A fitted model's guesses for real and hypothetical materials:

Cs5Nb12O32 (P4) by ML-DFT-r2SCAN → L* (CIELAB colour) 44
monoclinic Bi3 Ge8 Se4 Te10 Y1 (Cm, no. 8) by ML-r2SCAN+rVV10 and r2SCAN → hole effective mass including the polaron correction 0.30 mₑ
orthorhombic Al1 Mo4 Pd1 (Cmmm, no. 65) by ML-DFT-r2SCAN → ε″ (interband, 1.5 eV) 36
Al9Ni2P6Ru3 (Cmcm) by ML-DFT-r2SCAN → universal anisotropic index 0.14
rhombohedral Cr7 F22 Nb7 O22 Ti1 (R-3m, no. 166) by ML-DFT-r2SCAN → Fermi-level spin polarization magnitude 98 %
a-Ta0.55Zn0.45Ox by ML-r2SCAN with HSE06's shift (remark: a learned potential made the glass; this method failed a lab check) → index of refraction at 633 nm 2.06
rhombohedral C3 Ca2 O9 Rb2 (R3, no. 146) by ML-DFT-r2SCAN → IR intensity summed over all modes 10154 km/mol
KNa2BO3 (Pnma) by ML-DFT-r2SCAN → longitudinal sound velocity 5.7 km/s
BaRaMnGaS5 (P-1) by ML-r2SCAN+rVV10 → maximum spin moment within an atomic sphere 3.6 μB
tetragonal Ag2 Mg1 Rh9 (P4/mmm, no. 123) by ML-DFT-r2SCAN → ε″ (interband, 1 eV) 73
cubic B1 N1 Ti3 (Pm-3m, no. 221) by ML-DFT-r2SCAN → ε″ (interband, 0.5 eV) 43
tetragonal Bi2 C1 Sc2 Y2 (I4/mmm, no. 139) by ML-r2SCAN+rVV10 → bulk resistivity × electron mean free path 23 ×10⁻¹⁶ Ω m²
monoclinic Bi1 Mg1 O5 P1 (P21/c, no. 14) by ML-r2SCAN+U → V/N 12 Å³ per atom
Co0.52Fe0.32Hf0.16 metallic glass by ML-DFT-r2SCAN (remark: a learned potential made the glass) → average distance between bonded atoms 2.64 angstrom
rhombohedral Cl1 H3 Na4 (R-3m, no. 166), at 300 K by ML-DFT-r2SCAN → lattice thermal diffusivity 1.2 mm²/s
Hf6Ru5Ir (P-1) by ML-DFT-r2SCAN → ε″ (interband, 0.75 eV) 31
orthorhombic Al1 Gd1 O5 Ra2 (Ima2, no. 46) by ML-DFT-r2SCAN → electron-polaron binding energy E_b 131 meV
orthorhombic Cu2 La2 O5 (Cmcm, no. 63) by ML-r2SCAN+U+rVV10 → specific isochoric heat capacity c_v at T = 298 K 0.39 J g⁻¹ K⁻¹
monoclinic B1 S6 Sc3 (C2/m, no. 12) by ML-r2SCAN+rVV10 → estimated minimum direct band gap 1.4 eV
monoclinic Al1 La2 O9 Sc1 W1 (P2/c, no. 13) by ML-r2SCAN shifted to the HSE06 gap → energy at which direct absorption first reaches 10 per micrometre 5.0 eV
tetragonal Be5 Br12 Cl18 Fr10 Pd5 (I4/mmm, no. 139) by ML-DFT-HSE06 → estimated band gap including spin-orbit coupling 2.7 eV
monoclinic Cu1 Fr2 H3 (C2/c, no. 15) by ML-r2SCAN shifted to the HSE06 gap + SOC → index of refraction at 589 nm 2.2
a-Sb0.36Ge0.32S0.32 by ML-r2SCAN+rVV10 (remark: a learned potential made the glass) → mean coordination number (MCN) 3
TmRhF6 (R-3) by ML-DFT-r2SCAN (remark: 4f levels left out) → estimated band-gap deformation potential dE_g/d ln V -0.7 eV